InF3 (space group Pnma); ML-r2SCAN; static dielectric constant 7.1
C12H14O3 (space group P-1); ML-r2SCAN; static dielectric constant 3.78
F5 Gd1 K2 (space group No. 62); ML-PBEsol+U; static dielectric constant 8.0
Zn2SnSiAs4 (space group I-4); ML-r2SCAN; static dielectric constant 14.1